Estimates from a network trained on simulations for real and hypothetical materials (not calculations).

ML-GGA-PBEsol run on Mo1 N6 Nb2 V1 Zr2 (space group P6₃/mmc) finished: bulk modulus = 304 GPa
ML-r²SCAN+U run on Cu1 O6 Pt1 Rh2 (space group Cmmm) finished: plasma frequency = 1.81 eV
ML-r²SCAN+rVV10 with HSE06 band edges run on Bi₂S₃(100) (Pnma) on InGaAs₂(001) (P-4m2) [zincblende (100)] finished: valence offset (film less substrate) = -1.79 eV
ML-r²SCAN+rVV10 run on In3 Sb1 Se6(001) slab (space group P2₁/m), from the bulk band edges finished: ionization energy = 5.80 eV
ML-r²SCAN+rVV10 with HSE06 band edges run on Ta₂Ni(110) (I4/mcm) deposited on Y₂O₃(110) (Ia-3) (remark: this method failed a lab check) finished: electron barrier = 1.09 eV
ML-RPBE run on Pd2C (space group Pnnm), (110) surface finished: adsorption energy of OH by RPBE = 0.19 eV
ML-r²SCAN+rVV10 with HSE06 band edges run on ZrTe(10-10) (P-6m2) deposited on AlInAs₂(100) (P-4m2) [zincblende (110)] (remark: this method failed a lab check) finished: electron barrier = 0.71 eV
ML-r²SCAN+rVV10 run on melt-quenched amorphous Te-Sb-Ge-Si (19 at.% Sb, 16 at.% Ge and 10 at.% Si, balance Te) (remark: a learned potential made the glass) finished: density = 5.32 g/cm³
ML-HSE run on Ga2Te3 (space group Cc), Mn on Ga's site (remark: further charges may be stable) finished: transition level above valence band (0/-1) = 0.00 eV
ML-r²SCAN+rVV10 run on Se7 Y4 (space group P-42m) finished: bulk modulus = 80 GPa
ML-r²SCAN, quasi-harmonic to first order run on Co1 Cr1 Er1 Si2 (space group P-3m1) finished: mean linear thermal expansion at 300 K by r2SCAN = 9.3 10⁻⁶/K
ML-r²SCAN run on LiY3Se4 (space group I4/mmm) finished: shear modulus = 43.1 GPa
ML-HSE06 + SOC run on Al0.1875Ga0.8125N/Mg0.125Cd0.125Zn0.75O on Cd0.0625Zn0.9375O(0001) (remark: this method failed a lab check) finished: electron barrier from the first layer into the second = -0.65 eV
ML-r²SCAN run on Cu3 Ni3 Pt6 S10 (space group R3m) finished: bulk modulus = 125 GPa
ML-r²SCAN run on ordered Zr₀.₇₅Ti₀.₂₅N(100) slab (space group Pm-3m) finished: surface energy = 1.53 J/m²
ML-r²SCAN+rVV10 run on In1 S3 Si1 (space group P-31m) (remark: without LO-TO splitting) finished: highest zone-center phonon = 591 cm⁻¹
ML-r²SCAN with HSE06's shift run on amorphous Y92Si8 oxide (remark: a learned potential made the glass; this method failed a lab check) finished: estimated Tauc gap = 5.31 eV
ML-r²SCAN with HSE06's shift run on melt-quenched amorphous W-S-Se (31 at.% S and 30 at.% Se, balance W) (remark: a learned potential made the glass; this method failed a lab check) finished: estimated Tauc gap = 2.11 eV
ML-r²SCAN run on I4 Mg1 S1 (space group I4₁md) finished: shear modulus = 5.2 GPa
ML-r²SCAN+rVV10 run on TiSi₂(010) (Fddd) with a Ga₂AsP(100) (P-4m2) [zincblende (110)] overlayer, lattice match 3 (remark: this method failed a lab check) finished: work of separation = 1.74 J/m²
ML-r²SCAN run on Ag1 Mg2 Pt3 (space group P4/mmm) finished: shear modulus = 57 GPa
ML-r²SCAN+rVV10 with HSE06 band edges run on Pd(001)/Sb₂O₃(100) (valentinite structure) finished: electron barrier = 1.63 eV
ML-r²SCAN with hybrid band edges run on amorphous Sm₀.₇B₀.₃O₁.₅/GaN gate stack (remark: a learned potential made the glass; this method failed a lab check; 4f levels left out) finished: electron barrier = 1.99 eV
ML-r²SCAN+rVV10 with HSE06 band edges run on Ag3TaS4 (space group P-43m), Mg on Ta's site (remark: further charges may be stable) finished: transition level above valence band (0/-1) = 0.76 eV